Estimates from a network trained on simulations for known or invented materials (not calculations):

With ML-r²SCAN+U, we obtain for a (110)-oriented Ca₂BiFeO₆ surface (C2/m) (from the bulk band edges) an ionisation energy of 4.58 eV.
With ML-DFT-r2SCAN, we obtain for chlorine in molybdenum at 700 K a grain boundary segregation free energy of -2.23 eV.
With ML-r²SCAN on a learned potential's paths, we obtain for N vacancy diffusion in ScHf₃N₄ (Pm-3m) (path: the easiest) a migration barrier of 3.33 eV.
Calculations on Ca₅O₃Te₂ (P4₂/mnm) with ML-r²SCAN+rVV10 yield an incompressibility of 60 GPa.
Calculations on Fe_Ga in ordered Ga₀.₂₅Al₀.₇₅N (Pm) with an ML model of the study of a defect (r²SCAN, against HSE06's band edges) (remark: further charges may be stable) yield a defect formation energy for a midgap Fermi level, minimized over the allowed atomic chemical potentials of 1.40 eV.
With ML-DFT-r2SCAN, we obtain for a Lu₃Zr/Al₂O₃ stack, with 7 interfacial O atoms per nm² (remark: a learned potential made the glass) an unrelaxed work of separation of 3.20 J/m^2.
Calculations on Ti₀.₅₆P₀.₂₆Nb₀.₁₈O₂.₂₂ glass with ML-DFT-r2SCAN (remark: a learned potential made the glass) yield a zero-frequency dielectric constant of 18.0.
Calculations on a crystalline Ta₃MoN₄/HfO₂ stack, with 4.5 interfacial O atoms per nm² with ML-DFT-r2SCAN (remark: a learned potential made the glass) yield an unrelaxed work of separation of 4.52 J/m^2.